Estimated by a model fitted to DFT

Compound, Symmetry, Case, Functional, Fermi-level-dependent binding energy at the host's own trapped hole's level [eV]
monoclinic ZrO2, P21/c, nearest-neighbor pair of Ti at a Zr site and a Nb_Zr substitution, ML-HSE06, -0.13